Estimates, from a fitted model

# ML-estimated thermal conductivity [W/(cm K)]; ML-estimated Debye temperature Θ_D [kelvin]
Ag0.2Na0.8F: 0.0273 380
Zn3La2Si3O12: 0.0229 430
Zr0.88Ti0.12CoSb (F-43m): 0.115 390
Mg0.83Be0.17O: 0.151 920
BiAuMg: 0.123 160
Cu3NbS2.79Se1.21 (P-43m): 0.0305 280
DyCrSb: 0.0297 240
K0.5Cs0.5CaF3: 0.0203 360
Ag3AsSe4: 0.00371 160
WNi3O6: 0.052 480
In2K3I6F3: 0.0058 120
K3YO3: 0.0215 330
MnAsSe3: 0.0341 190
SbS (C2/m): 0.0143 200
BaCa5In2Si8: 0.0330 350
SnMgP2: 0.078 350